Output of a DFT surrogate:

Compound  Space group  System  Functional  Remark  Result
Pd (111)–Li3PO4 (110) (lithiophosphate type) interface  -  -  ML-r2SCAN+rVV10 with HSE06 band edges  -  electron barrier 5.2 eV
Ba3Si2Se2  P2_1/m  diffusion of interstitial Ba, ion charge: 1, path: the easiest  ML-r2SCAN+rVV10 on a learned potential's paths  -  migration barrier 0.6 eV
calcium selenate  Ima2  -  ML-r²SCAN  -  energy of formation -1.7 eV/atom
Sr2Y2MnCdTe6  P-1  Bi on Te's site  ML-DD-RSH-CAM  further charges may be stable  transition level above valence band (0/-1) 0.4 eV